Machine-learning estimates, not calculations

When Zn(0001) on a Mo₂N(100) (anti-anatase structure) substrate is calculated with ML-predicted r2SCAN+rVV10 (remark: this method has passed no lab check, and failed one on pairs that react), the work of separation W_sep is 2.4 J/m2.
When trigonal ZrTe₂(0001) deposited on tetragonal Ti₅Si₄(100) is calculated with ML-predicted r2SCAN+rVV10, the work of separation W_sep is 1.46 J/m2.
When body-centered cubic Mo(110) deposited on tetragonal ZrH₂(101) is calculated with ML-predicted r2SCAN+rVV10, the work of separation W_sep is 3.43 J/m2.
When Cu₃Au(111) on a Pd₂Si(112̄1) (Fe2P structure) substrate is calculated with ML-predicted r2SCAN+rVV10 (remark: this method has passed no lab check, and failed one on pairs that react), the work of separation W_sep is 2.81 J/m2.
We ran ML-predicted r2SCAN+rVV10 on tetragonal SrNb₄O₆(001) deposited on tetragonal Ti₅Si₄(001) and found that its work of separation W_sep is 1.87 J/m2.
We ran ML-predicted r2SCAN+rVV10 on orthorhombic Sr₃As₄(110) deposited on tetragonal Rb₂HgO₂(001) and found that its work of separation W_sep is 0.34 J/m2.
We ran ML-predicted r2SCAN+rVV10 on tetragonal TaO₂(110) deposited on rhombohedral MgB₉N(101̄1) (remark: this method failed a lab check: work of separation) and found that its work of separation W_sep is 2.56 J/m2.
When orthorhombic P₂O₅(100) deposited on SiO₂(001) (P4₁2₁2) is calculated with ML-predicted r2SCAN+rVV10, the work of separation W_sep is 0.81 J/m2.
We ran ML-predicted r2SCAN+rVV10 on C2/m Hf2Te(001) on Pm-3m FeNi3(100) and found that its work of separation W_sep is 2.41 J/m2.
We ran ML-predicted r2SCAN+rVV10 on hexagonal PdTe(101̄0) deposited on hexagonal Hf₂S(0001) and found that its work of separation W_sep is 3.26 J/m2.
We ran ML-predicted r2SCAN+rVV10 on Pnma Ir2Si(100) on Fddd TiSi2(010) and found that its work of separation W_sep is 4.34 J/m2.
When SiO₂(001) (I4̄2d) deposited on cubic Cu₃NbS₄(100) is calculated with ML-predicted r2SCAN+rVV10, the work of separation W_sep is 0.78 J/m2.
We ran ML-predicted r2SCAN+rVV10 on Fm-3m PrH2(111) on P21/m TaSe3(001) and found that its work of separation W_sep is 1.51 J/m2.
We ran ML-predicted r2SCAN+rVV10 on P-6m2 ZrTe(10-11) on Fm-3m Al(100) and found that its work of separation W_sep is 2.08 J/m2.
When scheelite ZrGeO₄(112) deposited on chalcopyrite AgAlTe₂(101) is calculated with ML-predicted r2SCAN+rVV10, the work of separation W_sep is 0.74 J/m2.
When tetragonal BiOF(001) deposited on tetragonal CaHCl(001) is calculated with ML-predicted r2SCAN+rVV10, the work of separation W_sep is 0.55 J/m2.
When tetragonal TiAl₃(101) deposited on rhombohedral Pt₃Te₄(0001) is calculated with ML-predicted r2SCAN+rVV10, the work of separation W_sep is 1.55 J/m2.
We ran ML-predicted r2SCAN+rVV10 on Fm-3m LiH(100) on P-3m1 MgBe2N2(10-11) and found that its work of separation W_sep is 1.08 J/m2.
When t-HfO₂(101) deposited on tetragonal TbPO₄(100) is calculated with ML-predicted r2SCAN+rVV10, the work of separation W_sep is 1.57 J/m2.
When orthorhombic CuSe₂(001) deposited on trigonal CaZn₂As₂(101̄1) is calculated with ML-predicted r2SCAN+rVV10 (remark: this method failed a lab check: work of separation), the work of separation W_sep is 0.66 J/m2.
When cubic ScAuSn(110) deposited on trigonal MgCl₂(0001) is calculated with ML-predicted r2SCAN+rVV10, the work of separation W_sep is 0.26 J/m2.
When trigonal HfS₂(0001) deposited on rhombohedral Sr₂NI(0001) is calculated with ML-predicted r2SCAN+rVV10, the work of separation W_sep is 0.16 J/m2.
When cubic Laves phase MgCu₂(100) deposited on hexagonal Ru(0001) is calculated with ML-predicted r2SCAN+rVV10, the work of separation W_sep is 3.53 J/m2.
When cubic SrZrO₃(100) deposited on α-BaCu₂Se₂(100) is calculated with ML-predicted r2SCAN+rVV10, the work of separation W_sep is 1.33 J/m2.